YV3Mo9PRh15 (Pm)
functional: ML-r2SCAN
room-temperature resistivity: 47 micro-ohm cm

NiAl(110) on top of LiTaO₃(11−20)
functional: ML-r2SCAN+rVV10 with HSE06 band edges
Schottky barrier height for electrons: 1.14 eV

orthorhombic Sr₇Mn₆O₁₈(O₂) (Amm2)
functional: ML-HSE06
high-frequency dielectric constant: 5.04

AuInZrS3 (Cmcm)
functional: ML-r2SCAN
m_e*: 0.54 m₀